Surrogate-model predictions

Formula	Method	Remark	Work of separation [J/m²]
rhombohedral RbDyO₂(10-14) on a TiO₂(101) [I4₁/amd] substrate	ML-r2SCAN+rVV10	-	1.09
hexagonal Ti₂GaN(0001) on a cubic Nb₃Sn(110) substrate	ML-r2SCAN+rVV10	-	4.1
tetragonal ZrH₂(101) on an orthorhombic SiSe₂(010) substrate	ML-r2SCAN+rVV10	this method failed a lab check: work of separation	0.57
Pnma PtSi(100) on Fddd RuGa2(001)	ML-r2SCAN+rVV10	this method failed a lab check: work of separation	2.89
Pm-3m PbTiO3(100) on C2/c NdB3O6(10-1)	ML-r2SCAN+rVV10	-	1.14
tetragonal LaOF(101) on a trigonal La₂O₂Se(0001) substrate	ML-r2SCAN+rVV10	-	1.77
orthorhombic V₆Si₅(110) on an orthorhombic Pd₃B(001) substrate	ML-r2SCAN+rVV10	-	3.58
hexagonal LaGa₂(10-12) on a hexagonal VP(10-10) substrate	ML-r2SCAN+rVV10	-	1.82